Surrogate-model predictions

| Crystal | Space group | Case | Functional | Result |
|---|---|---|---|---|
| baddeleyite (ZrO2) | - | Sc_Zr–Lu_Zr center | ML-hybrid DFT (HSE06) | binding energy of the complex for Lu_Zr^× + Sc_Zr^× ⇌ (Lu_Zr–Sc_Zr)^× (isolated defects minus complex) 1.02 eV |
| zinc-blende AlAs | F-43m | Br on As's site next to Ta on Al's site | ML-hybrid DFT (HSE06) | binding energy of the complex for Br_As^•• + Ta_Al^× ⇌ (Br_As–Ta_Al)^•• (isolated defects minus complex) 0.6 eV |
| CuAu-I ordered GaInAs2 | - | Ni_i–V_In center, an ordered alloy | ML-predicted hybrid DFT (HSE06) | binding energy of the complex for EF at the VBM (isolated defects minus complex) 1.51 eV |
| monoclinic HfO2 | P21/c | Re_Hf–Lu_Hf center | surrogate hybrid DFT (HSE06) | binding energy of the complex for Lu_Hf′ + Re_Hf^× ⇌ (Lu_Hf–Re_Hf)′ (isolated defects minus complex) 0.06 eV |
| 2H-MoS2 | - | In_Mo–Cl_S center | ML-estimated hybrid DFT (HSE06) | binding energy of the complex for Cl_S^• + In_Mo′′ ⇌ (Cl_S–In_Mo)′ (isolated defects minus complex) 1.36 eV |
| cubic In2O3 | - | Co_i–Br_O center | estimated hybrid DFT (HSE06) | binding energy of the complex for Br_O^• + Co_i^••• ⇌ (Br_O–Co_i)^•••• (isolated defects minus complex) -1.11 eV |
| InGaZnO4 | P2/m | Al on Ga's site next to Y on Zn's site, an ordered alloy | ML-estimated hybrid DFT (HSE06) | binding energy of the complex for neutral defects (isolated defects minus complex) 0.05 eV |
| CaF2 | Fm-3m | interstitial Cl next to interstitial O | ML-hybrid DFT (HSE06) | binding energy of the complex for Cl_i′ + O_i′ ⇌ (Cl_i–O_i)′′ (isolated defects minus complex) 0.15 eV |